{"compound": "trigonal Pr2O3 (0001)/trigonal MgO2H2 (0001) interface", "method": "ML-r2SCAN+rVV10 with HSE06 band edges", "remark": "4f levels left out", "conduction band offset of the film with respect to the substrate [eV]": -0.88}
{"compound": "cubic K2PtCl6 (110)/MgSe (110) (F-43m) interface", "method": "ML-r2SCAN+rVV10 with HSE06 band edges", "conduction band offset of the film with respect to the substrate [eV]": -2.26}
{"compound": "tetragonal AlInP2 (112) [zincblende (110)]/tetragonal MnS (001) interface", "method": "ML-r2SCAN+rVV10 with HSE06 band edges", "conduction band offset of the film with respect to the substrate [eV]": -0.18}
{"compound": "tetragonal CuInTe2 (110)/orthorhombic MgTe2O5 (001) interface", "method": "ML-r2SCAN+rVV10 with HSE06 band edges", "conduction band offset of the film with respect to the substrate [eV]": -1.31}
{"compound": "Fm-3m NaBr(110) on R-3m NaErS2(0001)", "method": "ML-r2SCAN+rVV10 with HSE06 band edges", "remark": "4f levels left out", "conduction band offset of the film with respect to the substrate [eV]": 0.67}
{"compound": "hexagonal BN (0001)/cubic GaAs (111)B interface", "method": "ML-r2SCAN+rVV10 with HSE06 band edges", "conduction band offset of the film with respect to the substrate [eV]": 1.40}
{"compound": "cubic ZnSe (100)/tetragonal AgInTe2 (110) interface", "method": "ML-r2SCAN+rVV10 with HSE06 band edges", "conduction band offset of the film with respect to the substrate [eV]": 0.89}
{"compound": "hexagonal BaAgSb (0001)/trigonal SiO2 (01-11) interface, fit 2", "method": "ML-r2SCAN+rVV10 with HSE06 band edges", "conduction band offset of the film with respect to the substrate [eV]": -1.31}